Approximate values from a learned model.

[ML-DFT (r2SCAN)] Hf₂LiZn₃ [No. 165]: shear modulus G = 45.2 GPa
[ML-hybrid DFT (HSE06)] NaO₃Ta [No. 44]: optical permittivity ε_opt = 4.18
[ML-r2SCAN+rVV10 with HSE06 band edges] Ir(001) on top of berlinite-type GaPO₄(011̄2): Schottky barrier to the conduction band = 2.81 eV
[ML-r2SCAN+rVV10 with HSE06 band edges] ZnTe [P63mc], Al on Zn's site, in the growth that favours it most (remark: further charges may be stable): formation energy (EF = Eg/2) = 0.38 eV
[an ML model of the study of a defect (r2SCAN, against HSE06's band edges, with one trapped carrier's self-interaction removed)] La2WO6 [I41/acd], N on O's site (remark: further charges may be stable): defect formation energy at mid-gap under the most favorable growth conditions = 1.60 eV
[ML-r2SCAN+rVV10] CeK₂Se₃ [No. 12]: valence-band hole effective mass = 4.2 mₑ
[ML-r2SCAN, quasi-harmonic to first order] HfZrN [Cmmm]: r²SCAN orientation-averaged coefficient of linear thermal expansion at 300 K = 5.9 ppm/K
[ML-r2SCAN+rVV10 with HSE06 band edges] CaAg(010) contact to Be₂C(111) (remark: this method failed a lab check): Schottky barrier to the conduction band = 0.72 eV